{"compound": "Ir impurity in Al at T = 500 K", "method": "ML-DFT-r2SCAN", "GB segregation free energy [eV]": -0.63}
{"compound": "HfW2 contact to β-Ga2O3(001)", "method": "ML-DFT-r2SCAN", "interface energy [J/m2]": -1.77}
{"compound": "Ag3Co3Rh2 intermetallic", "space_group": "R-3, #148", "system": "(11-20) surface", "method": "ML-DFT-r2SCAN", "surface energy [J/m2]": 1.41}
{"compound": "Si3SnSeO6", "space_group": "Pnma, #62", "method": "ML-r2SCAN+rVV10, without spin-orbit coupling, over all directions", "conduction-band effective mass [m₀]": 1.10}
{"compound": "Bi2Au4O9 (bismuth gold oxide)", "space_group": "Pbam, #55", "system": "Bi and Au on each other's sites, charge: 0", "method": "ML-DFT-r2SCAN", "formation energy of a pair of neighbouring anti-site defects [eV]": 1.76}
{"compound": "RuGe", "space_group": "C2/m", "system": "(010) surface", "method": "ML-DFT-r2SCAN", "work function [eV]": 4.80}
{"compound": "Sc14RhZn", "space_group": "R3m", "method": "ML-DFT-r2SCAN", "unscreened plasma frequency [eV]": 1.32}
{"compound": "Cu55Au4Si7", "space_group": "P-1", "system": "(100) surface", "method": "ML-RPBE", "E_ads of CO (RPBE) [eV]": -0.56}
{"compound": "Na3Sr(CO3)(PO4)", "space_group": "P2_1/m, #11", "method": "ML-DFT-r2SCAN", "enthalpy of formation [eV/atom]": -2.41}
{"compound": "AlNb3(AsO4)6", "space_group": "R3, #146", "method": "ML-DFT-r2SCAN", "B_0 [GPa]": 48.9}
{"compound": "InVO4 (indium vanadate)", "space_group": "Cmcm, #63", "system": "oxygen-site bismuth", "method": "ML-DFT-HSE06", "remark": "further charges may be stable", "charge-state transition level (+1/0) referenced to the VBM [eV]": 2.90}
{"compound": "ScO2 (scandium dioxide)", "space_group": "Fd-3m, #227", "method": "ML-r2SCANh", "static dielectric constant κ": 13.1}
{"compound": "amorphous Si48Al45La7 oxide", "method": "an ML model of a learned potential", "density [g/cm³]": 2.78}
{"compound": "Ta(110)/Nb-terminated Nb2AlC(0001) interface", "method": "ML-r2SCAN+rVV10", "remark": "this method failed a lab check", "work of separation [J/m2]": 5.22}
{"compound": "amorphous Zn66Ga20Sn14 oxide", "method": "ML-DFT-r2SCAN", "remark": "a learned potential made the glass", "zero-frequency dielectric constant": 13.1}
{"compound": "amorphous Si46Pt37Sc17 oxide", "method": "ML-DFT-HSE06", "remark": "a learned potential made the glass", "estimated bandgap energy with band tails included [eV]": 4.39}